A fitted model's guesses (not first-principles results).

| Compound | Symmetry | Method | Interband ε2 (0.5 eV) |
|---|---|---|---|
| Ba2Cu3Al6 | P-62m | ML-r²SCAN | 76 |
| GaAuHfAg | Cmcm | ML-r²SCAN | 33.5 |
| NaPdTe3 | Cmc21 | ML-r²SCAN | 26.4 |
| La2Pd2Bi3 | C2/m | ML-r²SCAN | 54 |
| Cu2Pd5Zn | I4/mmm | ML-r²SCAN | 71 |
| Hf3Cu3Al2 | P63/mcm | ML-r²SCAN | 54 |
| Ta4SnGeC2 | P-6m2 | ML-r²SCAN | 50 |
| IrGaAs | P21/c | ML-r²SCAN | 28.4 |
| NbPdNiZn | P3m1 | ML-r²SCAN | 58 |
| VSeS | F-43m | ML-r²SCAN | 15.1 |
| Sr2Ni2In3 | C2/m | ML-r²SCAN | 54 |
| Mg5Fe3 | P-6m2 | ML-r²SCAN | 67 |
| Ti2Pd2Cu2GaMg | P-4m2 | ML-r²SCAN | 36.7 |
| Ba2Ag5Ga2 | P4/mmm | ML-r²SCAN | 44.0 |
| Sc5RhGa2 | I4/mcm | ML-r²SCAN | 70 |
| Sr4Ir5ZnSi6 | Immm | ML-r²SCAN | 51 |